Estimated by a model fitted to DFT

NbAs (103)/SrWO4 (112) interface by estimated r2SCAN+rVV10 (remark: this method failed a lab check: work of separation) → W_sep 0.98 J m-2
W2C (010)/Li (100) interface by estimated r2SCAN+rVV10 → W_sep 3.01 J m-2